Surrogate-model predictions for known or invented materials (not first-principles results):

With ML-r2SCAN+U, we obtain for CrFe4O12 [P-1] a hole mass of 6 m_e.
Calculations on LuNbO4 (lutetium niobate) [C2/c] with ML-r²SCAN yield a hole mass of 2.2 m_e.
Calculations on Sm2MoO6 (samarium oxymolybdate) [I41/acd] with ML-r²SCAN yield a mean linear thermal expansion at 300 K of 10 ppm/K.
Calculations on ZrWTi2 [P4/mmm] with ML-r²SCAN yield a plasma frequency of 5.0 eV.
Calculations on Ag15ZnIn4 [P4/mmm] with ML-r²SCAN yield a plasma frequency of 7.8 eV.
With ML-r2SCAN+D3, we obtain for glassy Ge20Sb20Se45S15 (remark: a learned potential made the glass) a formation energy of -0.2 eV/atom.
With ML-r2SCAN+rVV10 with HSE06 band edges, we obtain for the pyrite-type palladium diantimonide (100)/tetragonal silver aluminum selenide (101) interface (remark: this method failed a lab check) an electron barrier of 1.2 eV.
Calculations on a dilute P solute in Nb [Im-3m] with ML-r²SCAN yield a heat of solution from its element of -1.4 eV.